Estimated by a model fitted to DFT

film of rhombohedral GeTe (11-20) on PbO (100) by surrogate r²SCAN+rVV10 → separation work 0.32 J m-2
film of Cu3Au (111) on LaZn (100) by surrogate r²SCAN+rVV10 → separation work 2.53 J m-2
Ir(001) on MoC(10−11) (tungsten carbide structure) by surrogate r²SCAN+rVV10 (remark: this method has passed no lab check, and failed one on pairs that react) → ideal work of separation (W_sep) 5.48 J m-2
film of Ni2In3 (10-10) on Cu3Ge (001) by surrogate r²SCAN+rVV10 → separation work 2.26 J m-2
film of LiO (0001) on ZnSiO3 (100) by surrogate r²SCAN+rVV10 → separation work 2.23 J m-2
film of Ti5Si3 (10-11) on SbI3 (01-12) by surrogate r²SCAN+rVV10 (remark: this method failed a lab check: work of separation) → separation work 2.38 J m-2
film of LaCrO3 (001) on Sb2S3 (100) by surrogate r²SCAN+rVV10 → separation work 0.57 J m-2
Fm-3m Ca(100) on Fd-3m YPt2(110) by surrogate r²SCAN+rVV10 → separation work 2.84 J m-2
Rh(001) on TiSi-ended Ti5Si3(10−11) (Mn5Si3 structure) by surrogate r²SCAN+rVV10 (remark: this method has passed no lab check, and failed one on pairs that react) → ideal work of separation (W_sep) 5.57 J m-2
film of NbRu (110) on NdPO4 (001) by surrogate r²SCAN+rVV10 (remark: this method failed a lab check: work of separation) → separation work 1.59 J m-2
Pm-3m Sc3InN(100) on I-4 ZnIn2Te4(100) by surrogate r²SCAN+rVV10 (remark: this method failed a lab check: work of separation) → separation work 1.8 J m-2
film of ZnGeP2 (101) on CuGaS2 (101) by surrogate r²SCAN+rVV10 → separation work 1.08 J m-2